Surrogate-model predictions

With estimated r2SCAN+rVV10, we obtain for Al(001) on MoN(10−11) (δ-MoN structure) (remark: this method has passed no lab check, and failed one on pairs that react) a work of interfacial separation per unit area of 3.07 J m-2.